Learned estimates of DFT results for known or invented materials (not first-principles results):

compound	theory	remark	result
amorphous 98SiO2–2SrO (mol%)	ML-DFT-HSE06	a learned potential made the glass	estimated band gap E_g including band-tail states 6.07 eV
amorphous Si59Al41 oxynitride with 37% N	ML-DFT-r2SCAN	a learned potential made the glass	estimated band gap E_g including band-tail states 3.55 eV
a-Ga33As10Se57	ML-r2SCAN+D3	a learned potential made the glass	estimated band gap excluding tail states 1.91 eV
a-As24Ge20Ga15Te32Se9	ML-r2SCAN+D3	a learned potential made the glass	estimated band gap excluding tail states 1.20 eV
a-As49Sb26Ge25	ML-DFT-HSE06	a learned potential made the glass	estimated band gap excluding tail states 1.42 eV
amorphous 59Al2O3–22Ga2O3–19Y2O3 (mol%)	ML-DFT-HSE06	a learned potential made the glass	estimated band gap E_g including band-tail states 4.95 eV
amorphous S53Mg23La24 oxide	ML-DFT-r2SCAN	a learned potential made the glass	estimated band gap E_g including band-tail states 4.22 eV
a-Ge37Sb15S48	ML-r2SCAN+D3	a learned potential made the glass	estimated band gap excluding tail states 1.50 eV
a-Al0.46Si0.33Ta0.21O1.34N0.356	ML-DFT-r2SCAN	a learned potential made the glass	estimated band gap E_g including band-tail states 2.92 eV
amorphous 90.7GeO2–6.6Y2O3–2.7Al2O3 (mol%)	ML-DFT-r2SCAN	a learned potential made the glass	estimated band gap E_g including band-tail states 3.67 eV
a-Si0.85La0.15O1.4N0.35	ML-DFT-r2SCAN	a learned potential made the glass	estimated band gap E_g including band-tail states 3.54 eV
a-As19Ge16Te51Se14	ML-DFT-HSE06	a learned potential made the glass	estimated band gap excluding tail states 1.47 eV
amorphous S67Ti33 oxynitride with 27% N	ML-DFT-r2SCAN	a learned potential made the glass	estimated band gap E_g including band-tail states 1.82 eV
amorphous Si48Sr23Al18Ti11 oxynitride with 34% N	ML-DFT-r2SCAN	a learned potential made the glass	estimated band gap E_g including band-tail states 2.46 eV
amorphous Mg57Se43 oxide	ML-DFT-HSE06	a learned potential made the glass	estimated band gap E_g including band-tail states 4.61 eV
a-Sb16Ge11Se51S22	ML-r2SCAN+D3	a learned potential made the glass	estimated band gap excluding tail states 1.58 eV
amorphous Ge14Se86	ML-DFT-HSE06	a learned potential made the glass	estimated band gap excluding tail states 2.33 eV
amorphous 57.3TiO2–21.7Al2O3–15.3SiO2–5.7Ta2O5 (mol%)	ML-DFT-HSE06	a learned potential made the glass	estimated band gap E_g including band-tail states 4.22 eV
a-Ge18Te82	ML-r2SCAN+D3	a learned potential made the glass	estimated band gap excluding tail states 0.92 eV
a-Ta0.44Si0.36La0.2O1.388N0.488	ML-DFT-r2SCAN	a learned potential made the glass	estimated band gap E_g including band-tail states 2.82 eV
a-Si11As8S81	ML-r2SCAN+D3	a learned potential made the glass	estimated band gap excluding tail states 2.49 eV
amorphous As13Sb6S69Se12	ML-r2SCAN+D3	a learned potential made the glass	estimated band gap excluding tail states 1.86 eV
a-Si0.65Y0.31Ta0.04O1.475N0.26	ML-DFT-r2SCAN	a learned potential made the glass	estimated band gap E_g including band-tail states 3.73 eV
a-Si0.87Al0.13O1.407N0.352	ML-DFT-r2SCAN	a learned potential made the glass	estimated band gap E_g including band-tail states 4.10 eV